Estimates, from a fitted model

For each compound: ML-estimated Young's modulus [GPa]; ML-estimated highest zone-center phonon frequency [cm⁻¹]; ML-estimated volume per atom [Å³]; ML-estimated rigidity modulus [GPa]
TiNb4CCo4: 260 560 13.44 100
TmCu3Ir2O9: 150 693 10.86 57
Sm8SrSc2O16: 180 655 14.38 72
RhPt3: 220 197 14.68 80
TaHo2: 80 148 26.0 31
K5NO: 22 378 28.4 9
BaZrSe3: 67 258 27.6 27
SbAu: 52 141 23.3 18
VCrSi6: 310 455 13.07 130
Ti3InTe: 120 304 19.27 45
Be12Os: 310 825 8.36 130
Ta7Co6: 270 326 14.27 100
MoFeP (Cmcm, orthorhombic): 360 465 12.25 140
Zr0.69Y0.31O1.926: 220 762 12.25 90
GdV6Si6: 270 484 14.40 110
Li2MnGe: 80 384 14.87 33
Al7Pd10: 160 343 14.29 56
YCl2C2 (P4/mbm, tetragonal): 34 1579 20.6 13
HfO7P2: 140 1296 14.17 53
RbTi3GaC: 130 631 18.78 50
Cr0.95Fe0.05N0.97: 410 569 8.68 170
In6Gd: 52 160 25.4 20
CuPt2: 200 220 14.05 74
Fe7Ag4P6O24: 100 1124 11.63 38